Machine-learning estimates.

[ML-r²SCAN] TiNb2B2 (P4/mbm): ΔEf = -0.7 eV/atom
[ML-r²SCAN+rVV10] Fe2Ge3TeSe10 (P-31m): ΔEf = -0.2 eV/atom
[ML-r²SCAN] Tc4CoSi (P3m1): ΔEf = -0.1 eV/atom
[ML-PBEsol] Mo12Cu12C5 (F-43m): ΔEf = 0.0 eV/atom